Within ML-DFT (r2SCAN), a neutral O vacancy in Na4PdIn3O8 (C2/m) (O-rich) is found to have an E_f of 2.9 eV.
A neutral S monovacancy (V_{S}) in Be25NiS24 (Immm) (at the S-rich extreme) was studied in ML-DFT (r2SCAN), where its E_f equals 4.3 eV.
A neutral O monovacancy (V_{O}) in MgGa2O4 (Pna2_1) (at the O-rich extreme) was studied in ML-DFT (r2SCAN), where its E_f equals 4.8 eV.
Within ML-r2SCAN+rVV10, a neutral Se monovacancy (V_{Se}) in RbGdMnSe3 (Cmcm) (at the Se-rich extreme) is found to have an E_f of 4.0 eV.
Within ML-DFT (r2SCAN), a neutral Al monovacancy (V_{Al}) in S3AlC (R-3m) (at the Al-rich extreme) is found to have an E_f of 4.7 eV.
A neutral Zn monovacancy (v_{Zn}) in VZnCu4Ni2 (Pmm2) (at the Zn-rich extreme) was studied in ML-DFT (r2SCAN), where its E_f equals 1.7 eV.
A neutral vanadium monovacancy (v_{V}) in RaVO3 (R-3) (at the V-rich extreme) was studied in ML-r2SCAN+U, where its E_f equals 5.0 eV.
A neutral O vacancy in BaMg(SO4)2 (R-3) (O-rich) was studied in ML-DFT (r2SCAN), where its E_f equals 3.2 eV.
A neutral S monovacancy (V_{S}) in Na2HfS3 (P2_1/c) (at the S-rich extreme) was studied in ML-r2SCAN+rVV10, where its E_f equals 4.5 eV.
A neutral O monovacancy (V_{O}) in SrCuO2 (P4/mmm) (at the O-rich extreme) was studied in ML-DFT (r2SCAN), where its E_f equals 2.3 eV.
Within ML-DFT (r2SCAN), a neutral Y monovacancy (V_{Y}) in Y2MnAl3 (R-3m) (at the Y-rich extreme) is found to have an E_f of 2.9 eV.
A neutral O monovacancy (V_{O}) in La2CoBO6 (Pmma) (at the O-rich extreme) was studied in ML-r2SCAN+rVV10, where its E_f equals 3.1 eV.
A neutral Ag monovacancy (V_{Ag}) in Y3AgIn2 (P-3m1) (at the Ag-rich extreme) was studied in ML-DFT (r2SCAN), where its E_f equals 0.9 eV.
A neutral Ba monovacancy (V_{Ba}) in Na3Ba3Sb2As (P-62m) (at the Ba-rich extreme) was studied in ML-DFT (r2SCAN), where its E_f equals 3.7 eV.
A neutral Ru monovacancy (V_{Ru}) in ZnRu4O10 (P4_2/mnm) (at the Ru-rich extreme) was studied in ML-DFT (r2SCAN), where its E_f equals 4.9 eV.
A neutral In vacancy in LaGa3In (I4/mmm) (In-rich) was studied in ML-DFT (r2SCAN), where its E_f equals 0.4 eV.